| Formula | Space group | Theory | Result |
|---|---|---|---|
| SnCaTeO<sub>6</sub> | P321, No. 150 | ML-r²SCAN | high-frequency dielectric constant ε<sub>∞</sub> 3.39 |
| RhCs<sub>4</sub>O<sub>5</sub> | P2<sub>1</sub>/m, No. 11 | ML-r2SCAN0 | high-frequency dielectric constant ε<sub>∞</sub> 3.67 |
| AlMgBaPN<sub>4</sub> | I-4, No. 82 | ML-r²SCAN | high-frequency dielectric constant ε<sub>∞</sub> (r2SCAN) 4.75 |
| PtCu<sub>2</sub>Ho<sub>2</sub>Sr<sub>3</sub>O<sub>10</sub> | C2/m, No. 12 | ML-HSE06 | high-frequency dielectric constant ε<sub>∞</sub> 4.17 |
| HgMn<sub>4</sub>Se<sub>5</sub> | P3m1, No. 156 | ML-r²SCAN | high-frequency dielectric constant ε<sub>∞</sub> (r2SCAN) 6.88 |
| NiY<sub>2</sub>BaO<sub>5</sub> | Immm, No. 71 | ML-HSE06 | high-frequency dielectric constant ε<sub>∞</sub> 4.08 |
| Y12Be4Se10O19 | P1 | ML-r²SCAN | high-frequency dielectric constant ε<sub>∞</sub> (r2SCAN) 6.09 |
| LuSbO<sub>4</sub> | P2<sub>1</sub>/c, No. 14 | ML-r²SCAN | high-frequency dielectric constant ε<sub>∞</sub> 4.01 |
| VMnMgF<sub>6</sub> | P4<sub>2</sub>nm, No. 102 | ML-r2SCAN+U+rVV10 and HSE06 | high-frequency dielectric constant ε<sub>∞</sub> 2.23 |
| rubidium hexafluorogermanate (Rb<sub>2</sub>GeF<sub>6</sub>) | Fm-3m, No. 225 | ML-r²SCAN | high-frequency dielectric constant ε<sub>∞</sub> 1.93 |
| V<sub>2</sub>Ge<sub>15</sub>Ir<sub>6</sub> | P-4c2, No. 116 | ML-r²SCAN | high-frequency dielectric constant ε<sub>∞</sub> 24.5 |
| CLYB (Cs<sub>2</sub>LiYBr<sub>6</sub>) | Fm-3m, No. 225 | ML-HSE06 | high-frequency dielectric constant ε<sub>∞</sub> 3.11 |